Machine-learning estimates, not calculations

Calculations on Pnnm CrB4(100) on Pnma SrNbO3(010) with surrogate r²SCAN+rVV10 yield a work per unit area to separate the interface into two free surfaces of 3.87 J m⁻².
With surrogate r²SCAN+rVV10, we obtain for a film of cubic CdSe(100) on tetragonal PbF₄(001) a work per unit area to separate the interface into two free surfaces of 0.79 J m⁻².